## RaAl$_{4}$ [I4/mmm, no. 139]
ML-r2SCAN results
bulk resistivity at room temperature: 25 uOhm cm

## Sc$_{3}$CdC$_{2}$ [P6$_{3}$/mmc, no. 194]
ML-PBEsol results
bulk resistivity at room temperature: 26 uOhm cm